Estimated by a model fitted to DFT

[ML-r²SCAN+rVV10] Ibam Ba2ZnBi2(010) on Fm-3m NaI(100): W_sep = 0.31 J m⁻²
[ML-r²SCAN+rVV10] SrMg (111) [Pm-3m] covered by MgCu2 (100) [Fd-3m]: W_sep = 2.02 J m⁻²
[ML-r²SCAN+rVV10] Ag (100) [Fm-3m] covered by TaB2 (10-12) [P6/mmm]: W_sep = 2.5 J m⁻²
[ML-r²SCAN+rVV10] TaN (100) [Fm-3m] covered by TiAl (110) [P4/mmm]: W_sep = 2.58 J m⁻²